| formula | theory | remark | ⟨CN⟩ |
|---|---|---|---|
| GeTeSe glass (atomic ratio Ge:Te:Se = 33:37:30) | ML-r2SCAN+rVV10 | a learned potential made the glass | 2.7 |
| glassy YC (atomic ratio Y:C = 91:9, mass density 2.257 g cm⁻³) | ML-r2SCAN+rVV10 | a learned potential made the glass; the potential biases the coordination | 8.9 |
| ZrNbBN glass (atomic ratio Zr:Nb:B:N = 30:4:12:54) | ML-r2SCAN | a learned potential made the glass | 7.1 |
| CoLaB glass (atomic ratio Co:La:B = 49:10:41) | ML-r2SCAN | a learned potential made the glass | 10.8 |
| glassy CoFeYB (atomic ratio Co:Fe:Y:B = 61:21:8:10) | ML-r2SCAN | a learned potential made the glass | 12.2 |
| ScSeS glass (atomic ratio Sc:Se:S = 32:56:12) | ML-r2SCAN+rVV10 | a learned potential made the glass | 4.4 |
| glassy NiTi (atomic ratio Ni:Ti = 69:31) | ML-r2SCAN | a learned potential made the glass | 12.3 |
| amorphous S29Ge18Se53 | ML-r2SCAN+rVV10 | a learned potential made the glass | 2.4 |
| amorphous Fe61Zr23Ti10Ge6 | ML-r2SCAN | a learned potential made the glass | 12.3 |
| GeAsSe glass (atomic ratio Ge:As:Se = 39:25:36) | ML-r2SCAN+rVV10 | a learned potential made the glass | 3.0 |
| GaTeSe glass (atomic ratio Ga:Te:Se = 17:19:64) | ML-r2SCAN+rVV10 | a learned potential made the glass | 2.5 |
| ZrTeSeS glass (atomic ratio Zr:Te:Se:S = 30:22:37:11) | ML-r2SCAN+rVV10 | a learned potential made the glass | 4.1 |
| glassy TiLaFeP (atomic ratio Ti:La:Fe:P = 55:23:20:2) | ML-r2SCAN | a learned potential made the glass | 11.9 |
| GaSiTe glass (atomic ratio Ga:Si:Te = 22:18:60) | ML-r2SCAN+rVV10 | a learned potential made the glass | 3.0 |
| GeSbTeS glass (atomic ratio Ge:Sb:Te:S = 7:8:68:17) | ML-r2SCAN+rVV10 | a learned potential made the glass | 2.4 |
| MgSbSe glass (atomic ratio Mg:Sb:Se = 7:49:44) | ML-r2SCAN+rVV10 | a learned potential made the glass | 2.9 |
| amorphous As15Ge18Se67 | ML-r2SCAN+rVV10 | a learned potential made the glass | 2.5 |
| amorphous Co57Hf35C8 | ML-r2SCAN | a learned potential made the glass | 11.7 |
| GeAsS glass (atomic ratio Ge:As:S = 27:21:52) | ML-r2SCAN+rVV10 | a learned potential made the glass | 2.7 |
| glassy NiMgZr (atomic ratio Ni:Mg:Zr = 54:27:19) | ML-r2SCAN | a learned potential made the glass | 12.1 |
| amorphous Pt64B20Ir16 | ML-r2SCAN | a learned potential made the glass | 10.7 |
| GeAsSbSe glass (atomic ratio Ge:As:Sb:Se = 13:21:14:52) | ML-r2SCAN+rVV10 | a learned potential made the glass | 2.6 |
| glassy MoSc (atomic ratio Mo:Sc = 86:14) | ML-r2SCAN | a learned potential made the glass | 12.9 |
| BN:H glass (35 at.% B, 16 at.% N and 49 at.% H, mass density 1.960 g cm⁻³) | ML-r2SCAN+rVV10 | a learned potential made the glass; the potential biases the coordination | 4.5 |
| NiWSi glass (atomic ratio Ni:W:Si = 42:17:41) | ML-r2SCAN | a learned potential made the glass | 11.5 |
| glassy CoScGe (atomic ratio Co:Sc:Ge = 76:9:15) | ML-r2SCAN | a learned potential made the glass | 12.3 |
| NbGeSbS glass (atomic ratio Nb:Ge:Sb:S = 64:7:8:21) | ML-r2SCAN+rVV10 | a learned potential made the glass | 10.4 |
| GeAsSe glass (atomic ratio Ge:As:Se = 38:42:20) | ML-r2SCAN+rVV10 | a learned potential made the glass | 3.2 |
| amorphous Fe60Co18Ti15Mo7 | ML-r2SCAN | a learned potential made the glass | 12.8 |
| GaAsSe glass (atomic ratio Ga:As:Se = 17:43:40) | ML-r2SCAN+rVV10 | a learned potential made the glass | 2.9 |
| Co56Ni28Nb7P9 glass (at.%) | ML-r2SCAN | a learned potential made the glass | 12.3 |
| PSe glass (atomic ratio P:Se = 3:97) | ML-r2SCAN+rVV10 | a learned potential made the glass | 2.1 |